Estimated by a model fitted to DFT

Nb3Al2C(110) (P4_132) on a BaSnO3(110) (Pm-3m) substrate by surrogate r²SCAN+rVV10 (remark: this method failed a lab check: work of separation) => work of separation 3.06 J/m²
P63/mmc C(0001) on P4/mmm PdHg(111) by surrogate r²SCAN+rVV10 => work of separation 0.49 J/m²
R-3m PtTe(0001) on Pnnm Bi2O2S(021) by surrogate r²SCAN+rVV10 (remark: this method failed a lab check: work of separation) => work of separation 0.39 J/m²
P63/mmc Ru2B3(10-12) on P63/mmc NbSe2(0001) by surrogate r²SCAN+rVV10 => work of separation 1.52 J/m²
TaNi2(001) (I4/mmm) on a PtSe2(0001) (P-3m1) substrate by surrogate r²SCAN+rVV10 => work of separation 1.9 J/m²
Ti2AlC(0001) (P6_3/mmc) on a RbAlF4(001) (P4/mbm) substrate by surrogate r²SCAN+rVV10 (remark: this method failed a lab check: work of separation) => work of separation 0.05 J/m²
RuAl(100) (Pm-3m) on a Mo2C(101) (Pbcn) substrate by surrogate r²SCAN+rVV10 => work of separation 6.14 J/m²
LaBO3(101) (Pnma) on a LaYO3(001) (Pnma) substrate by surrogate r²SCAN+rVV10 => work of separation 1.21 J/m²
InF3(01-12) (R-3c) on a MgNb2O6(100) (Pbcn) substrate by surrogate r²SCAN+rVV10 => work of separation 1.02 J/m²
Ga(010) on top of Sn-terminated Zr2SnC(0001) by surrogate r²SCAN+rVV10 (remark: this method has passed no lab check, and failed one on pairs that react) => work of separation 1.85 J/m²
Pt3Si(11-1) (C2/m) on a SrMg2Sb2(0001) (P-3m1) substrate by surrogate r²SCAN+rVV10 (remark: this method failed a lab check: work of separation) => work of separation 1.86 J/m²
Cu(100) (Fm-3m) on a LiTa3O8(110) (C2/c) substrate by surrogate r²SCAN+rVV10 (remark: this method failed a lab check: work of separation) => work of separation 0.7 J/m²
Ti3AlC2(0001) (P6_3/mmc) on a ScB2(11-20) (P6/mmm) substrate by surrogate r²SCAN+rVV10 => work of separation 4.13 J/m²
MnAs(10-10) (P6_3/mmc) on a Re(10-10) (P6_3/mmc) substrate by surrogate r²SCAN+rVV10 => work of separation 2.88 J/m²
Fm-3m MgS(100) on Pca21 HfO2(100) by surrogate r²SCAN+rVV10 => work of separation 1.66 J/m²
K2PdCl4(201) (P4/mmm) on a Cu2O(110) (Pn-3m) substrate by surrogate r²SCAN+rVV10 => work of separation 0.62 J/m²